A fitted model's guesses for materials that may not exist (not simulated directly).

Compound	Symmetry	System	Method	Remark	Result
zinc thioaluminate (ZnAl2S4)	No. 227	Al-site Si	ML-DD-RSH-CAM	further charges may be stable	transition level above valence band (+1/0) 2.90 eV
Ca3Cu6Ti5	No. 71	-	ML-r2SCAN	-	estimated band gap 0.00 eV
Yb3Si5/AlGaN2 (10-10) Schottky junction	-	-	ML-r2SCAN	-	interface energy 0.98 J/m²
Sr3Fe2O5Cl2	No. 139	-	ML-r²SCAN+U+rVV10 and HSE06	-	static permittivity 18.1